Rough figures, taken from calculations and perturbed at random

When Hf_Al in wurtzite AlN is calculated with approximate hybrid DFT (HSE06), the transition level below conduction band (+1/0) is 1.27 eV.

We ran approximate hybrid DFT (HSE06) on the Cl_O–Hf_Zr center in monoclinic ZrO₂ (space group P2₁/c) and found that its transition level above valence band (+1/0) is 4.26 eV.

We ran approximate hybrid DFT (HSE06) on the B_Si–B_Si center in alpha-quartz SiO₂ (remark: the host may rearrange around B_Si–B_Si(0)) and found that its binding energy (positive if they attract) (B_Si(0) + B_Si(0) → B_Si–B_Si(0)) is 2.04 eV.

When carbon interstitial migration in tetragonal TiSrO₃ (q = +4) is calculated with approximate DFT (r2SCAN), the migration barrier (in all three dimensions) is 1.84 eV.

When the Sc_Mg–Ti_Mg center in MgO (space group Fm3̄m) is calculated with approximate hybrid DFT (HSE06), the binding energy (positive if they attract) (Sc_Mg(+1) + Ti_Mg(+1) → Sc_Mg–Ti_Mg(+2)) is -0.46 eV.

When the Al_In–Si_In center in bixbyite In₂O₃ is calculated with approximate hybrid DFT (HSE06) (remark: the host may rearrange around Al_In–Si_In(+3)), the binding energy (positive if they attract) (Al_In(+1) + Si_In(+1) + h⁺ → Al_In–Si_In(+3)) is 0.49 eV.

We ran approximate DFT (r2SCAN) on Mo migration by the interstitial mechanism in WSe2 (space group P63/mmc) (bulk 2H, charge +2, unpaired electrons: 4) (remark: r2SCAN's barrier changed by -0.13 eV from the smaller supercell to the larger, so it may not be converged in the cell's size) and found that its migration barrier (within the (0 0 1) plane) is 0.72 eV.

When the S_O–Ti_Ga center in beta-Ga₂O₃ (space group C2/m) is calculated with approximate hybrid DFT (HSE06), the transition level above valence band (+3/+1) is 1.65 eV.

We ran approximate hybrid DFT (HSE06) on the Vac_Ti–Hᵢ center in anatase TiO₂ (remark: the host may rearrange around v_Ti–H_i(+1); the host may rearrange around v_Ti(0)) and found that its binding energy (positive if they attract) (Fermi level at the host's own trapped hole's level) is 0.47 eV.

When migration of the B_Sc–Vac_Sc pair in bixbyite Sc₂O₃ (q = -3) is calculated with approximate hybrid DFT (HSE06), the migration barrier (in all three dimensions) is 3.47 eV.

We ran approximate hybrid DFT (HSE06) on Mg on Hf's site next to interstitial H in HfO2 (space group Pca21) (remark: the host may rearrange around Mg_Hf–H_i(+2); a lower state of Mg_Hf–H_i(+2) may be missing; the host may rearrange around Mg_Hf–H_i(+1)) and found that its transition level above valence band (+2/+1) is 0.57 eV.

We ran approximate hybrid DFT (HSE06) on the Vac_S–Hᵢ center in zinc-blende ZnS (space group F4̄3m) and found that its binding energy (positive if they attract) (v_S(0) + H_i(+1) → v_S–H_i(+1)) is 2.37 eV.

We ran approximate hybrid DFT (HSE06) on the Ca_Ga–Vac_N center in wurtzite GaN (space group P6₃mc) and found that its transition level above valence band (+2/+1) is 0.48 eV.

We ran approximate hybrid DFT (HSE06) on the F_S–F_S center in 2H-MoS₂ (space group P6₃/mmc) and found that its transition level above valence band (0/-1) is 1.35 eV.

We ran approximate hybrid DFT (HSE06) on the C_Si–P_Ge center in zinc-blende Si₀.₅Ge₀.₅ (an ordered alloy) (remark: C_Si–P_Ge(0) can rearrange into a lower defect; C_Si(0) can rearrange into a lower defect) and found that its binding energy (positive if they attract) (C_Si(0) + P_Ge(+1) + e⁻ → C_Si–P_Ge(0)) is 0.07 eV.

We ran approximate hybrid DFT (HSE06) on the N_O–Y_Hf center in ordered Hf₀.₅Zr₀.₅O₂ (space group Pc) (an ordered alloy) (remark: the host may rearrange around N_O–Y_Hf(+6); N_O–Y_Hf(+6) may not be converged; the host may rearrange around N_O(+5); N_O(+5) may not be converged; the host may rearrange around Y_Hf(+1)) and found that its binding energy (positive if they attract) (N_O(+5) + Y_Hf(+1) → N_O–Y_Hf(+6)) is 1.22 eV.

We ran approximate hybrid DFT (HSE06) on the Si_Ge–Vac_Ge center in argutite (GeO₂) (remark: Si_Ge–v_Ge can rearrange into a lower defect; v_Ge can rearrange into a lower defect) and found that its binding energy (positive if they attract) (Si_Ge(0) + v_Ge(-2) → Si_Ge–v_Ge(-2)) is -0.21 eV.

When the B_Si–Be_Si center in 4H-SiC is calculated with approximate hybrid DFT (HSE06), the binding energy (positive if they attract) (B_Si(-1) + Be_Si(-1) → B_Si–Be_Si(-2)) is -0.29 eV.

When the Pt_Si–Sn_Si center in diamond cubic Si (space group Fd3̄m) is calculated with approximate hybrid DFT (HSE06), the transition level above valence band (+1/0) is 0.72 eV.

When a vacancy of Zn next to a vacancy of Zn in zinc-blende ZnSe (space group F-43m) is calculated with approximate hybrid DFT (HSE06) (remark: v_Zn–v_Zn can rearrange into a lower defect), the binding energy (positive if they attract) (v_Zn(-1) + v_Zn(-1) → v_Zn–v_Zn(-2)) is 0.7 eV.

We ran approximate hybrid DFT (HSE06) on the Na_Ca–Na_Ca center in fluorite CaF₂ and found that its binding energy (positive if they attract) (Na_Ca(0) + Na_Ca(+1) → Na_Ca–Na_Ca(+1)) is 0.62 eV.

We ran approximate hybrid DFT (HSE06) on the F_O–Vac_O center in hexagonal La₂O₃ (space group P3̄m1) and found that its binding energy (positive if they attract) (F_O(-1) + v_O(-2) → F_O–v_O(-3)) is 0.46 eV.

When Sn migration by the vacancy mechanism in Ag (space group Fm-3m) (fcc, on Ag's site, paired with a vacancy of Ag) is calculated with approximate DFT (r2SCAN), the migration barrier (in all three dimensions) is 0.66 eV.

We ran approximate hybrid DFT (HSE06) on Sn on Ga's site next to Sn on In's site in InGaZnO4 (space group P2/m) (an ordered alloy) and found that its binding energy (positive if they attract) (between neutral defects) is -0.43 eV.

When gallium interstitial migration in wurtzite ZnO (q = +3) is calculated with approximate DFT (r2SCAN) (remark: In r2SCAN a form with the displaced host atom further from the guest, or the host further rearranged, lies up to 0.3 eV below the lowest compact form), the migration barrier (within the (0 0 1) plane) is 1.19 eV.

When the C_Al–Vac_Al center in alpha-Al₂O₃ (space group R3̄c) is calculated with approximate hybrid DFT (HSE06) (remark: v_Al(+2) can rearrange into a lower defect; the host may rearrange around v_Al(+2); v_Al can rearrange into a lower defect), the binding energy (positive if they attract) (C_Al(+1) + v_Al(+2) → C_Al–v_Al(+3)) is 0.55 eV.

When the Si_N–Si_N center in beta-Si₃N₄ is calculated with approximate hybrid DFT (HSE06), the transition level above valence band (+2/0) is 1.21 eV.

We ran approximate hybrid DFT (HSE06) on N on O's site next to a vacancy of O in α-SnO (space group P4/nmm) and found that its binding energy (positive if they attract) (N_O(-1) + v_O(0) → N_O–v_O(-1)) is 0.68 eV.